Estimated by a model fitted to DFT

| formula | space group | system | functional | association energy for neutral defects (positive = bound) [eV] |
|---|---|---|---|---|
| orthorhombic hafnium(IV) oxide | No. 29 | complex formed by a bromine atom occupying an oxygen lattice site and a tin atom occupying a hafnium lattice site | estimated hybrid DFT (HSE06) | 1.11 |